Estimates for ideal, clean interfaces

At the ML-estimated r2SCAN+rVV10 level, a film of cadmium (0001) on N-terminated antiperovskite-type Ti$_3$AlN (111) (remark: this method has passed no lab check, and failed one on pairs that react) shows a work of separation of 1.5 J/m². At the ML-estimated r2SCAN+rVV10 level, tetragonal tungsten disilicide (001) on a marcasite-type copper diselenide (010) substrate shows a work of separation of 1.42 J/m². At the ML-estimated r2SCAN+rVV10 level, CrB-type tantalum monoboride (010) on an orthorhombic scandium digermanide (021) substrate shows a work of separation of 4.08 J/m². At the ML-estimated r2SCAN+rVV10 level, β-Mo$_2$N (101) on a cubic HfRu (110) substrate shows a work of separation of 4.68 J/m². According to ML-estimated r2SCAN+rVV10, a film of titanium nitride (001) on Li-terminated γ-LiAlO2-type lithium aluminate (101) (remark: this method failed a lab check: a work of adhesion's change between two substrates) has a work of separation of 0.72 J/m². At the ML-estimated r2SCAN+rVV10 level, Ru(0001) on C(0001) (graphite structure) (remark: this method failed its lab check) shows a work of separation of 0.78 J/m². At the ML-estimated r2SCAN+rVV10 level, B2 ErMg (110) on a tetragonal Zr$_3$Ge (100) substrate shows a work of separation of 2.56 J/m². According to ML-estimated r2SCAN+rVV10, orthorhombic Cu$_3$Sn (100) on an orthorhombic disilicon dinitride oxide (100) substrate (remark: this method failed a lab check: work of separation) has a work of separation of 2.26 J/m². At the ML-estimated r2SCAN+rVV10 level, bcc sodium (100) on a cubic ruthenium aluminide (110) substrate shows a work of separation of 1.36 J/m². According to ML-estimated r2SCAN+rVV10, tetragonal titanium hydride (101) on an orthorhombic AlGaN$_2$ (010) [wurtzite (10-10)] substrate (remark: this method failed a lab check: work of separation) has a work of separation of 2.41 J/m². At the ML-estimated r2SCAN+rVV10 level, cubic titanium carbide (100) on an α-Pa (110) substrate shows a work of separation of 3.35 J/m². According to ML-estimated r2SCAN+rVV10, hexagonal Nb$_4$AlC$_3$ (0001) on a bcc tantalum (100) substrate has a work of separation of 4.11 J/m². At the ML-estimated r2SCAN+rVV10 level, trigonal tantalum hemicarbide (01$\bar{1}$1) on a rutile ruthenium dioxide (100) substrate shows a work of separation of 4.22 J/m². At the ML-estimated r2SCAN+rVV10 level, hexagonal Hf$_3$Al$_3$C$_5$ (0001) on a rhombohedral Bi$_2$GeTe$_4$ (0001) substrate (remark: this method failed a lab check: work of separation) shows a work of separation of 1.47 J/m². According to ML-estimated r2SCAN+rVV10, fcc aluminum (110) on a titanium dioxide (100) (P4$_2$/mnm) substrate (remark: this method failed a lab check: work of separation) has a work of separation of 1.16 J/m². According to ML-estimated r2SCAN+rVV10, cubic SrTl (110) on a cubic CoGa (110) substrate has a work of separation of 2 J/m². At the ML-estimated r2SCAN+rVV10 level, tetragonal VNi$_3$ (001) on a CsCl-type SmRh (100) substrate shows a work of separation of 4.79 J/m². According to ML-estimated r2SCAN+rVV10, Heusler Co$_2$MnGe (100) on a hexagonal PtSb (10$\bar{1}$0) substrate has a work of separation of 2.7 J/m². At the ML-estimated r2SCAN+rVV10 level, a film of ruthenium (0001) on B-terminated rhenium diboride-type rhenium diboride (0001) (remark: this method has passed no lab check, and failed one on pairs that react) shows a work of separation of 3.98 J/m². At the ML-estimated r2SCAN+rVV10 level, orthorhombic yttrium monosilicide (001) on a cubic lithium bromide (100) substrate (remark: this method failed a lab check: work of separation) shows a work of separation of 0.55 J/m². According to ML-estimated r2SCAN+rVV10, I4/mcm Zr2Ni(211) on Pbcn AlTaO4(010) (remark: this method failed a lab check: work of separation) has a work of separation of 2.34 J/m². According to ML-estimated r2SCAN+rVV10, fcc copper (111) on an orthorhombic RuGa$_2$ (111) substrate (remark: this method failed a lab check: work of separation) has a work of separation of 2.82 J/m². According to ML-estimated r2SCAN+rVV10, P6/mmm ScB2(11-20) on P4/nmm SnO(001) (remark: this method failed a lab check: work of separation) has a work of separation of 0.99 J/m². At the ML-estimated r2SCAN+rVV10 level, cubic indium phosphide (110) on a cubic YAG (110) substrate shows a work of separation of 1.2 J/m². At the ML-estimated r2SCAN+rVV10 level, cubic germanium (100) on an antifluorite sodium oxide (111) substrate shows a work of separation of 0.46 J/m². According to ML-estimated r2SCAN+rVV10, cubic cobalt monosilicide (100) on a spinel zinc rhodium oxide (100) substrate (remark: this method failed a lab check: work of separation) has a work of separation of 2.97 J/m². According to ML-estimated r2SCAN+rVV10, P63/mmc Zr(10-11) on P3221 CaIr2P2(0001) (remark: this method failed a lab check: work of separation) has a work of separation of 3.79 J/m². At the ML-estimated r2SCAN+rVV10 level, cubic barium stannate (100) on an orthorhombic LaOS (201) substrate shows a work of separation of 1.7 J/m². According to ML-estimated r2SCAN+rVV10, Fm-3m Cu(110) on Fm-3m Th(100) has a work of separation of 3.23 J/m². At the ML-estimated r2SCAN+rVV10 level, orthorhombic dimolybdenum carbide (111) on a cubic Mo$_3$Ge (100) substrate shows a work of separation of 4.81 J/m². At the ML-estimated r2SCAN+rVV10 level, fcc lead (110) on an antiperovskite potassium auride oxide (110) substrate (remark: this method failed a lab check: work of separation) shows a work of separation of 0.62 J/m². At the ML-estimated r2SCAN+rVV10 level, B2 VTc (110) on a hexagonal cobalt (10$\bar{1}$0) substrate shows a work of separation of 5.06 J/m².